Estimated by a model fitted to DFT

With ML-estimated r2SCAN+rVV10, we obtain for Ag₂O(100) [Pn3̄m]/PdS(001) [P4₂/m] a work of separation of 1.9 J/m².

Calculations on AuZn(100) [Pm3̄m]/Nb₄N₅(001) [I4/m] with ML-estimated r2SCAN+rVV10 yield a work of separation of 2.4 J/m².

Calculations on YGa₂(0001) [P6/mmm]/GaAs(111)B [F4̄3m] with ML-estimated r2SCAN+rVV10 (remark: this method failed a lab check: work of separation) yield a work of separation of 3.1 J/m².

Calculations on AuSn(101̄0) [P6₃/mmc]/PdHg(110) [P4/mmm] with ML-estimated r2SCAN+rVV10 yield a work of separation of 1.5 J/m².

With ML-estimated r2SCAN+rVV10, we obtain for MgAu(100) [Pm3̄m]/VRh₃(100) [Pm3̄m] a work of separation of 3.2 J/m².

With ML-estimated r2SCAN+rVV10, we obtain for Fm-3m Pt(111) on P-62m CaAgAs(0001) (remark: this method failed a lab check: work of separation) a work of separation of 1.8 J/m².

With ML-estimated r2SCAN+rVV10, we obtain for Ti₆O(0001) [P3̄1c]/ZrNi₃(101̄0) [P6₃/mmc] a work of separation of 5.2 J/m².

Calculations on ThRh₃(100) [Pm3̄m]/MgSiAs₂(001) [I4̄2d] with ML-estimated r2SCAN+rVV10 (remark: this method failed a lab check: work of separation) yield a work of separation of 4.3 J/m².

Calculations on CoPt(100) [P4/mmm]/Ga₂AsP(100) [P4̄m2] [zincblende (110)] with ML-estimated r2SCAN+rVV10 (remark: this method failed a lab check: work of separation) yield a work of separation of 2.7 J/m².

With ML-estimated r2SCAN+rVV10, we obtain for HfC(100) [Fm3̄m]/LaSe(100) [Fm3̄m] a work of separation of 1.2 J/m².

Calculations on Ga₂O₃(100) [C2/m]/CaP(101̄0) [P6̄2m] with ML-estimated r2SCAN+rVV10 yield a work of separation of 1.1 J/m².

With ML-estimated r2SCAN+rVV10, we obtain for Immm Sr2PdO3(001) on F-43m InP(111)B a work of separation of 0.8 J/m².

With ML-estimated r2SCAN+rVV10, we obtain for Pt(111) [Fm3̄m]/InI(001) [Cmcm] (remark: this method failed a lab check: work of separation) a work of separation of 1.4 J/m².

With ML-estimated r2SCAN+rVV10, we obtain for ZrIr₃(110) [Pm3̄m]/TiSi₂(001) [Fddd] a work of separation of 5.4 J/m².

Calculations on TiH₂(101) [I4/mmm]/Y₄C₅(010) [Pbam] with ML-estimated r2SCAN+rVV10 yield a work of separation of 2.3 J/m².

Calculations on Cu₂CdSnS₄(103) [I4̄2m]/Ag₂ZnSnS₄(103) [I4̄2m] with ML-estimated r2SCAN+rVV10 yield a work of separation of 1 J/m².

Calculations on the La(111)/litharge-structured SnO(001) interface with ML-estimated r2SCAN+rVV10 (remark: this method failed a lab check: a work of adhesion's change between two substrates) yield a work of separation of 1 J/m².

With ML-estimated r2SCAN+rVV10, we obtain for I4/mcm Ta2Si(112) on Fm-3m CaF2(111) (remark: this method failed a lab check: work of separation) a work of separation of 0.8 J/m².

Calculations on AcOCl(001) [P4/nmm]/FeGa₃(001) [P4₂/mnm] with ML-estimated r2SCAN+rVV10 yield a work of separation of 0.4 J/m².

With ML-estimated r2SCAN+rVV10, we obtain for IrGe₄(101̄1) [P3₁21]/PdCoO₂(0001) [R3̄m] a work of separation of 4 J/m².

With ML-estimated r2SCAN+rVV10, we obtain for P42/mnm RuO2(110) on Fm-3m GeTe(100) (remark: this method failed a lab check: work of separation) a work of separation of 1.3 J/m².

With ML-estimated r2SCAN+rVV10, we obtain for Ag(110) [Fm3̄m]/CaAg(001) [Cmcm] a work of separation of 1.9 J/m².

With ML-estimated r2SCAN+rVV10, we obtain for Ta₂Ni(211) [I4/mcm]/HfO₂(011) [Pbca] (remark: this method failed a lab check: work of separation) a work of separation of 2.4 J/m².

With ML-estimated r2SCAN+rVV10, we obtain for AgScSe₂(101̄0) [P3̄m1]/CaZnF₄(112) [I4₁/a] a work of separation of 1.2 J/m².